Machine-learning estimates, not calculations

Crystal  Method  Remark  Work of separation [J/m²]
monoclinic CuAl(11-2) on a MAX-phase V₂GaC(10-10) substrate  ML-predicted r²SCAN+rVV10  -  2.44
L12 NbIr₃(100) on a D0a TaNi₃(010) substrate  ML-predicted r²SCAN+rVV10  -  5.22
rhodium(001)/α-cristobalite-structured silica(001) interface  ML-predicted r²SCAN+rVV10  this method failed a lab check: a work of adhesion's change between two substrates  2.19
hexagonal Ti₂InN(0001) on a tetragonal TiGa₃(001) substrate  ML-predicted r²SCAN+rVV10  -  4.27
MAX-phase Ti₂AlN(0001) on a tetragonal ditantalum silicide (211) substrate  ML-predicted r²SCAN+rVV10  -  4.97
P63/mmc BaAgSb(10-12) on P63/mmc BN(0001)  ML-predicted r²SCAN+rVV10  -  0.31
CsCl-type LiTl(110) on a rhombohedral trinickel diselenide (01-12) substrate  ML-predicted r²SCAN+rVV10  -  1.37
fcc silver(111) on a trigonal strontium metaantimonate (10-11) substrate  ML-predicted r²SCAN+rVV10  this method failed a lab check: work of separation  0.87